All values below are estimates from a machine-learned model of what the named method would give, not calculations or measurements. Some random noise has been added.

Our ML-estimated HSE06 estimate of the binding energy (cost of moving the two defects far apart, all species neutral) for the nearest-neighbour configuration of substitutional H on the O site and one Cu atom in an interstitial position in anatase TiO2 is 1.8 eV.
In this work, the defect-pair binding energy for a vacant Cd site adjacent to the Fe_Cd substitutional defect in zinc-blende CdTe (remark: all defects neutral) at the ML-estimated HSE06 level is 1.2 eV.
ML-estimated HSE06 puts the defect-pair binding energy (all species neutral, positive for attraction) for zinc-blende InP containing interstitial B and the Sb-on-P substitution as nearest neighbours at about -0.02 eV.
ML-estimated HSE06 | the nearest-neighbour configuration of the V_O defect and Li at a site normally held by Hf in monoclinic HfO2 | neutral complex binding energy | about 7.3 eV
The entry for the nearest-neighbour pair of interstitial Cr and H occupying one F site in CaF2 records the ML-estimated HSE06 binding energy (energy released when two neutral defects form a neutral pair) as 4.39 eV.
Entry for the 1NN complex of one Ti atom in an interstitial position with an interstitial Sc atom in cuprite Cu2O: ML-estimated HSE06 neutral binding energy (referenced to the two isolated neutral defects, positive if pairing is favoured) = 2.28 eV.
Going by ML-estimated HSE06, the binding energy (neutral pair relative to its separate neutral parts, positive if bound) for a defect pair in monolayer MoSe2 with Ag occupying one Mo site next to an extra Cr atom on the monolayer should be 2.88 eV.
The entry for a single Zr interstitial in the first coordination shell of the Mo_i defect in zinc-blende GaAs records the ML-estimated HSE06 complex binding energy (sum of the two neutral formation energies minus that of the neutral pair) as about 0.76 eV.
The ML-estimated HSE06 value of the defect-pair binding energy (all species neutral, positive for attraction) for a single P vacancy and an interstitial Ta atom side by side in zinc-blende GaP is 2.7 eV.
If you need the binding energy (neutral pair relative to its separate neutral parts, positive if bound) for the first-neighbour pair formed by Mo at an interstitial site and a single Ru interstitial in Si2N2O (Cmc21), ML-estimated HSE06 gives 3.2 eV.
This section concerns a pair of adjacent defects in InGaAs2 comprising an interstitial Cu atom and Hf substituting for Ga, whose neutral-state binding energy in ML-estimated HSE06 is 0.7 eV.
At the ML-estimated HSE06 level, the pair binding strength (energy by which the neutral pair lies below its separate neutral constituents) for interstitial Na with Zn on the Zr sublattice as its nearest neighbour in monoclinic ZrO2 is 5.6 eV.
The entry for a single Zn interstitial directly beside interstitial Sc in SrTiO3 records the ML-estimated HSE06 binding energy (energy released when two neutral defects form a neutral pair) as 0.4 eV.
For the nearest-neighbour configuration of the S_As substitutional defect and Sb at a site normally held by Ga in InGaAs2 (P-4m2), the defect-pair binding energy (all species neutral, positive for attraction) expected from ML-estimated HSE06 is 1.0 eV.
